glassy Ge21Si11Sb10Se9S49
functional: ML-HSE06
remark: a learned potential made the glass
estimated gap without tail states: 2.48 eV

glassy Si0.89La0.11O1.184N0.507
functional: ML-HSE06
remark: a learned potential made the glass
estimated gap with tail states: 4.52 eV

glassy Si0.52Y0.48O0.955N0.537
functional: ML-r2SCAN
remark: a learned potential made the glass
estimated gap with tail states: 3.46 eV

glassy 31.6Y2O3·60.5TiO2·7.9SiO2
functional: ML-r2SCAN
remark: a learned potential made the glass
estimated gap with tail states: 3.32 eV

glassy Ge51Te12Se37
functional: ML-HSE06
remark: a learned potential made the glass
estimated gap without tail states: 1.60 eV

glassy Si0.83La0.17O1.101N0.542
functional: ML-HSE06
remark: a learned potential made the glass
estimated gap with tail states: 4.48 eV

glassy Si35Se65
functional: ML-r2SCAN+D3
remark: a learned potential made the glass
estimated gap without tail states: 2.41 eV

glassy 57.5Ta2O5·42.5SiO2
functional: ML-r2SCAN
remark: a learned potential made the glass
estimated gap with tail states: 3.77 eV

amorphous Ti70Si30 oxynitride with 34% N
functional: ML-r2SCAN
remark: a learned potential made the glass
estimated gap with tail states: 1.96 eV

glassy 31Y2O3·59.2SiO2·9.9Al2O3
functional: ML-HSE06
remark: a learned potential made the glass
estimated gap with tail states: 5.65 eV

glassy 78MgO·22Y2O3
functional: ML-HSE06
remark: a learned potential made the glass
estimated gap with tail states: 4.57 eV

amorphous Mg52Sc31Si11Ti6 oxide
functional: ML-HSE06
remark: a learned potential made the glass
estimated gap with tail states: 4.79 eV

glassy Si0.66Ta0.34O1.177N0.662
functional: ML-HSE06
remark: a learned potential made the glass
estimated gap with tail states: 3.27 eV

glassy 52Y2O3·27Sc2O3·21Al2O3
functional: ML-HSE06
remark: a learned potential made the glass
estimated gap with tail states: 5.07 eV

glassy Si0.67Sr0.2Mg0.13O0.835N0.557
functional: ML-HSE06
remark: a learned potential made the glass
estimated gap with tail states: 4.21 eV

glassy Ga25Ge63Sb12
functional: ML-HSE06
remark: a learned potential made the glass
estimated gap without tail states: 1.60 eV

glassy Ga20S80
functional: ML-HSE06
remark: a learned potential made the glass
estimated gap without tail states: 2.34 eV

glassy 40.3La2O3·21Al2O3·38.7SiO2
functional: ML-HSE06
remark: a learned potential made the glass
estimated gap with tail states: 5.45 eV

amorphous Si97Sc3 oxynitride with 12% N
functional: ML-HSE06
remark: a learned potential made the glass
estimated gap with tail states: 4.99 eV

amorphous Sb oxynitride with 27% N
functional: ML-HSE06
remark: a learned potential made the glass
estimated gap with tail states: 2.60 eV

amorphous Se64Y18Mg18 oxynitride with 12% N
functional: ML-HSE06
remark: a learned potential made the glass
estimated gap with tail states: 4.04 eV

glassy 82SiO2·18TiO2
functional: ML-r2SCAN
remark: a learned potential made the glass
estimated gap with tail states: 3.85 eV

glassy Ge7Si17Sb14Se41S21
functional: ML-r2SCAN+D3
remark: a learned potential made the glass
estimated gap without tail states: 2.03 eV

glassy Si0.65Al0.35O1.07N0.503
functional: ML-HSE06
remark: a learned potential made the glass
estimated gap with tail states: 4.63 eV